# Properties predicted by machine learning for real and hypothetical materials (not calculations)

Ba3AlS3NHF (Pnma, no. 62) by ML-HSE06 -> predicted band gap 3.90 eV
Ti2InCuS5 (P63/mmc, no. 194) by ML-HSE06 -> predicted band gap 0.06 eV
Cu3PtO6 (P1, no. 1) by ML-HSE06 -> predicted band gap 1.04 eV
SnMg7Mn7TiO24 (R3m, no. 160) by ML-HSE06 -> predicted band gap 1.78 eV
Pt2PbSn (P-1) by ML-HSE06 -> predicted band gap 0.00 eV
Mg26Cd9SnS36 (P-4m2, no. 115) by ML-HSEsol -> predicted band gap 1.64 eV
Tl2SrVB5O12 (P21) by ML-HSE06 -> predicted band gap 4.15 eV
Sr9Li3Np3BiO23 (P21/m, no. 11) by ML-HSE06 -> predicted band gap 1.97 eV
Ag2NaFeO3 (Cmme) by ML-HSE06 -> predicted band gap 2.23 eV
ordered SnTe0.5S0.5 (P21/m, no. 11) by ML-HSE06 -> predicted band gap 0.69 eV
Ga2AlSb3 (I-4m2, no. 119) by ML-GW (G0W0 from r²SCAN) -> predicted band gap 1.20 eV
Pb6Sb6S17 (C2/m) by an ML model of an optimally tuned hybrid with spin-orbit coupling -> predicted band gap 1.33 eV
Mg16Cd16OTe31 (Imm2, no. 44) by ML-HSEsol -> predicted band gap 1.96 eV
ordered Mg0.4Hg0.6Te (C2, no. 5) by ML-HSE06 -> predicted band gap 1.25 eV
KCdGaSb2 (Pnma, no. 62) by ML-HSE06+D3 -> predicted band gap 0.27 eV
CaNiAu2 (R-3m, no. 166) by ML-HSE06 -> predicted band gap 0.00 eV
ordered Cd0.25Zn0.75O (I-42m, no. 121) by ML-HSE06 -> predicted band gap 1.86 eV
Fr4K3CdAs5 (C2, no. 5) by ML-HSE06 -> predicted band gap 0.96 eV
KIrSe2 (R-3m) by ML-HSE06 -> predicted band gap 1.88 eV
C5H3ClN2O2 (P21/c, no. 14) by ML-HSE06 -> predicted band gap 3.42 eV
Ca5PbI4 (I4/m) by ML-HSE06 -> predicted band gap 0.05 eV
Ba2AgF8 (Immm, no. 71) by ML-HSE06 -> predicted band gap 2.79 eV
SrWN3 (P1) by an ML model of an optimally tuned hybrid with spin-orbit coupling -> predicted band gap 1.91 eV
Pb5Sb2S8 (C2/m, no. 12) by ML-HSE06 -> predicted band gap 1.00 eV
Ge3S2Se (Pmmn, no. 59) by ML-HSE06 -> predicted band gap 0.70 eV
Ca3Ti2In7Ga3Sn2Au6 (I4/mmm, no. 139) by ML-HSE06 -> predicted band gap 0.00 eV
Ba2CaSn2Sb4 (I-4) by ML-HSE06 -> predicted band gap 0.16 eV
SrLa2NbB2O9 (C2/m, no. 12) by ML-HSE06 -> predicted band gap 1.92 eV
BiMoO4Cl (Pca21) by ML-GW (G0W0 from HSE06) -> predicted band gap 4.32 eV
SSb2P (Cm, no. 8) by ML-HSE06 -> predicted band gap 0.00 eV
Ag2Te3 (R-3m, no. 166) by ML-HSE06 -> predicted band gap 0.00 eV
ordered AlSb0.25As0.75 (P-43m, no. 215) by ML-GW (G0W0 from r²SCAN) -> predicted band gap 1.67 eV